Predictions of a model fitted to DFT for real and hypothetical materials (not first-principles results).

Q: What does ML-HSE06 hybrid DFT give for trigonal KNaMg3O4 [P31m]?
A: The electronic permittivity is 2.74.

Q: What does ML-r2SCAN meta-GGA give for stannite-type Cu2HgSnS4?
A: The mean linear thermal expansion at 300 K is 9.8 ppm/K.